I4/mmm OsAl2(110) on Pnma Nd2S3(101) / ML-r²SCAN+rVV10 (remark: this method failed a lab check) / work of separation 1.19 J/m²
cubic C(110) on top of trigonal BaZnO2(01-12) / ML-r²SCAN+rVV10 with HSE06 band edges / valence offset (film less substrate) 0.66 eV